Formula; Symmetry; Case; Method; ω at 50% κph accumulation [cm⁻¹]
Sr2GeO3; P3; calculated at 300 K; ML-r2SCAN meta-GGA; 43.6
Ba3HfSnPtO9; Cmm2; calculated at 300 K; ML-r2SCAN meta-GGA; 53.8
CdAl2As2O7; R3; calculated at 300 K; ML-r2SCAN meta-GGA; 41.3
Ba2H3I; P-3m1; calculated at 300 K; ML-r2SCAN meta-GGA; 51.8
Ba2CaSb2; Ibam; calculated at 300 K; ML-r2SCAN+rVV10; 32.5
Ba2CoNbO6; Fm-3m; at 300 K; ML-r2SCAN meta-GGA; 75.6
MgTiTeO6; P-31c; calculated at 300 K; ML-r2SCAN meta-GGA; 77.2
Cs3Mn2Br7; I4/mmm; calculated at 300 K; ML-r2SCAN+U+rVV10; 28.5
Rb2NaTaO4; P43; at 300 K; ML-r2SCAN meta-GGA; 31.6
CdBeTe2; Pna21; calculated at 300 K; ML-r2SCAN+rVV10; 27.4
SrZn2O3; Immm; at 300 K; ML-r2SCAN+U; 67.3
Ba2Cr3O8; P-1; at 300 K; ML-r2SCAN+U; 54.9
LiUO2(BO3); P21/c; calculated at 300 K; ML-r2SCAN meta-GGA; 43.8
K3Sc3SnSe8; P1; at 300 K; ML-r2SCAN meta-GGA; 36.1
BaCa2As2; P-3m1; at 300 K; ML-r2SCAN+rVV10; 47.1
Rb4K2CuSi2O8; P42/mnm; at 300 K; ML-r2SCAN meta-GGA; 39.5
K2CoSiO4; Cmc21; calculated at 300 K; ML-r2SCAN+U; 50.2
CoThTeO6; P-31c; calculated at 300 K; ML-r2SCAN+U; 59.2
Sr5TeS4; I4/m; at 300 K; ML-r2SCAN+rVV10; 50.2
AgCuCrF6; C2/c; calculated at 300 K; ML-r2SCAN+U; 43.6
NaUO2(BO3); P21/c; calculated at 300 K; ML-r2SCAN meta-GGA; 41.5
Sr4BiNTe; Cmcm; calculated at 300 K; ML-r2SCAN+rVV10; 37.0
MgAs2O2F6; P1; calculated at 300 K; ML-r2SCAN+U; 39.6
RbK2GdNb2O8; P1; calculated at 300 K; ML-r2SCAN meta-GGA; 39.2
Tl6BrCl5; P31m; calculated at 300 K; ML-r2SCAN+rVV10; 20.0
C6Se4F5; P21/c; calculated at 300 K; ML-r2SCAN meta-GGA; 30.3
ordered Ba0.2Sr0.8S; Immm; calculated at 300 K; ML-r2SCAN+rVV10; 51.0
Li2GaBS4; I-4; calculated at 300 K; ML-r2SCAN+rVV10; 62.5
VBr3; P-1; at 300 K; ML-r2SCAN+U+rVV10; 38.5
Ca2Al2GeO7; P21; calculated at 300 K; ML-r2SCAN meta-GGA; 72.5
K4NaLi7As4; Fdd2; calculated at 300 K; ML-r2SCAN meta-GGA; 39.7
BaIn2SbPbS6; P-1; calculated at 300 K; ML-r2SCAN+rVV10; 26.6